Estimated by a model fitted to DFT

We ran surrogate HSE06 on scandium replacing hafnium complexed with tantalum replacing hafnium in baddeleyite-type HfO2 and found that its binding energy of the complex for (Sc_Hf-Ta_Hf)[-] formed from Sc_Hf[-] + Ta_Hf[0] (positive = bound) is 0.06 eV.